Estimates for ideal, clean interfaces

| Crystal | Theory | Remark | Work of separation [J/m²] |
|---|---|---|---|
| film of AuSn(10-10) on PtP2(100) | ML-r2SCAN+rVV10 | this method failed a lab check: work of separation | 1.6 |
| film of Li3Sb(110) on Na2S(110) | ML-r2SCAN+rVV10 | - | 1.1 |
| film of Pd(100) on cubic GeTe(110) | ML-r2SCAN+rVV10 | this method failed a lab check: work of separation | 2.7 |
| film of Ti(10-11) on CaGe2O5(010) | ML-r2SCAN+rVV10 | this method failed a lab check: work of separation | 3.2 |
| film of Fe3O4(111) on Ag(111) | ML-r2SCAN+rVV10 | - | 1.4 |
| Fm-3m Au(110) on Pmn21 Cu2CdGeS4(010) | ML-r2SCAN+rVV10 | this method failed a lab check: work of separation | 0.9 |
| Pm-3n Nb3Au(110) on Fm-3m Fe3Al(110) | ML-r2SCAN+rVV10 | - | 4.5 |
| film of Ta4N5(100) on BaZnOS(110) | ML-r2SCAN+rVV10 | this method failed a lab check: work of separation | 2.2 |